Machine-learning estimates for known or invented materials (not calculations).

Calculations on a neutral N vacancy in Fe2 N1 [P4/mmm] (N-rich) with ML-DFT (r2SCAN) yield an E_f of 0.38 eV.
With ML-r²SCAN+rVV10, we obtain for a neutral O vacancy in Al1 Cu1 O6 Sn2 [C2/m] (O-rich) an E_f of 4.02 eV.